Estimated by a model fitted to DFT

[ML-predicted HSE06] wurtzite ZnO, Nb–Fe defect pair (Nb(Zn)–Fe(i)): binding energy (positive if they attract) (Nb_Zn(+1) + Fe_i(0) → Nb_Zn–Fe_i(+1)) = 0.23 eV
[ML-HSE06] wurtzite GaN, Se–vacancy defect pair (Se(N)–V(Ga)): binding energy (positive if they attract) (Se_N(+1) + v_Ga(-2) → Se_N–v_Ga(-1)) = 2.91 eV
[ML-HSE06] alpha-quartz GeO2 in P3121, vacancy of Ge next to interstitial Na: binding energy (positive if they attract) (Fermi level at the conduction band's bottom) = 3.93 eV
[ML-predicted HSE06] 4H-SiC, S–Li defect pair (S(C)–Li(i)): binding energy (positive if they attract) (S_C(+2) + Li_i(+1) → S_C–Li_i(+3)) = -0.82 eV